Machine-learning estimates, not calculations

{"formula": "CuZn(110) on TiB(210) (FeB structure)", "xc": "ML-predicted r2SCAN+rVV10", "remark": "this method has passed no lab check, and failed one on pairs that react", "work of separation (WoS) [J/m2]": 3.37}
{"formula": "tetragonal Zr2Ni (211) with a fcc Au (111) overlayer", "xc": "ML-predicted r2SCAN+rVV10", "work of interfacial separation [J/m2]": 3.99}
{"formula": "rhombohedral NaScO2 (10-14) with an orthorhombic Ni3B (001) overlayer", "xc": "ML-predicted r2SCAN+rVV10", "remark": "this method failed a lab check: work of separation", "work of interfacial separation [J/m2]": 1.43}
{"formula": "tetragonal Ti4O5 (101) with a fcc Co (100) overlayer", "xc": "ML-predicted r2SCAN+rVV10", "work of interfacial separation [J/m2]": 4}
{"formula": "cubic SrTiO3 (110) with a tetragonal AlInP2 (001) [zincblende (100)] overlayer", "xc": "ML-predicted r2SCAN+rVV10", "work of interfacial separation [J/m2]": 0.78}
{"formula": "cubic SrS (100) with a tetragonal MoSi2 (101) overlayer", "xc": "ML-predicted r2SCAN+rVV10", "remark": "this method failed a lab check: work of separation", "work of interfacial separation [J/m2]": 0.9}
{"formula": "tetragonal Ag2BaGeS4 (001) with a CsCl-type LiTl (100) overlayer", "xc": "ML-predicted r2SCAN+rVV10", "remark": "this method failed a lab check: work of separation", "work of interfacial separation [J/m2]": 0.94}
{"formula": "rhombohedral La2GeI2 (0001) with a tetragonal ZnGeP2 (110) overlayer", "xc": "ML-predicted r2SCAN+rVV10", "work of interfacial separation [J/m2]": 0.22}
{"formula": "rhombohedral RbNdSe2 (10-11) with a tetragonal Ta3B2 (111) overlayer", "xc": "ML-predicted r2SCAN+rVV10", "remark": "this method failed a lab check: work of separation", "work of interfacial separation [J/m2]": 1.45}
{"formula": "Al (111)/Zr-terminated SrZrO3 (010)", "xc": "ML-predicted r2SCAN+rVV10", "remark": "this method failed a lab check: a work of adhesion's change between two substrates", "work of separation (WoS) [J/m2]": 1.16}
{"formula": "I4/mcm W2B(101) on P4/mmm CoPt(001)", "xc": "ML-predicted r2SCAN+rVV10", "work of interfacial separation [J/m2]": 5.43}
{"formula": "Cmcm NiB(110) on Im-3m Mo(111)", "xc": "ML-predicted r2SCAN+rVV10", "work of interfacial separation [J/m2]": 4.94}